Machine-learning estimates, not calculations

* quartz-type GeO2, Cl occupying one O site immediately neighbouring F occupying one O site: ML-estimated HSE06 neutral binding energy 2.85 eV
* diamond cubic Si (Fd-3m), Ti substituting for Si next to Te substituting for Si: ML-HSE06 (remark: shallow levels aren't counted) transition level below conduction band (+2/+1) 0.48 eV